Neural-network predictions for possibly hypothetical materials (not simulated directly)

When Ho(OH)2I (P2_1/m) is calculated with ML-r2SCAN+rVV10 and r2SCAN, the binding energy of the electron polaron is 130 meV.

We ran ML-r2SCAN meta-GGA on Pr3SbO7 (Cmcm) and found that its binding energy of the electron polaron is 141 meV.

When Sr2Hf3O8 (C2/m) is calculated with ML-r2SCAN meta-GGA, the binding energy of the electron polaron is 203 meV.

We ran ML-r2SCAN meta-GGA on KZnF3 (Pm-3m) and found that its binding energy of the electron polaron is 183 meV.

When Ba2Ca2P2Te (I4/mmm) is calculated with ML-r2SCAN+rVV10 and r2SCAN, the binding energy of the electron polaron is 33 meV.

We ran ML-r2SCAN+rVV10 and r2SCAN on WBr2Cl2O (C2/c) and found that its binding energy of the electron polaron is 65 meV.

We ran ML-r2SCAN meta-GGA on CdHgW2S8 (I2_12_12_1) and found that its binding energy of the electron polaron is 35 meV.

We ran ML-r2SCAN meta-GGA on Ag3RhAuF9 (P1) and found that its binding energy of the electron polaron is 117 meV.